Estimates for ideal, clean interfaces

Q: What does ML-estimated r2SCAN+rVV10 give for R-3m Ba3As2O8(01-12) on R-3m KErS2(10-14)?
A: The work per unit area to separate the interface into two free surfaces is 0.63 J/m^2.

Task: estimate the ML-estimated r2SCAN+rVV10 result for PtSe2 (0001) [P-3m1] on a NbPd3 (112) [I4/mmm] substrate.
Answer: work per unit area to separate the interface into two free surfaces 1.64 J/m^2

Task: estimate the ML-estimated r2SCAN+rVV10 result for Immm Nb3B4(001) on R-3m Y2C(10-14).
Answer: work per unit area to separate the interface into two free surfaces 2.76 J/m^2

Q: What does ML-estimated r2SCAN+rVV10 give for Cr3Si (100) [Pm-3n] on a BiF3 (010) [Pnma] substrate (remark: this method failed a lab check: work of separation)?
A: The work per unit area to separate the interface into two free surfaces is 1.27 J/m^2.

Q: What does ML-estimated r2SCAN+rVV10 give for Ti2AlN (0001) [P63/mmc] on a MnIr (110) [P4/mmm] substrate?
A: The work per unit area to separate the interface into two free surfaces is 5.34 J/m^2.

Task: estimate the ML-estimated r2SCAN+rVV10 result for ScF3 (110) [Pm-3m] on a ZnAl2S4 (110) [Fd-3m] substrate.
Answer: work per unit area to separate the interface into two free surfaces 0.74 J/m^2

Task: estimate the ML-estimated r2SCAN+rVV10 result for C2/m AlWO4(20-1) on R-3c Al2O3(01-12).
Answer: work per unit area to separate the interface into two free surfaces 0.69 J/m^2

Q: What does ML-estimated r2SCAN+rVV10 give for TaIr3 (111) [Pm-3m] on a SrCaGe (001) [Pnma] substrate (remark: this method failed a lab check: work of separation)?
A: The work per unit area to separate the interface into two free surfaces is 2.39 J/m^2.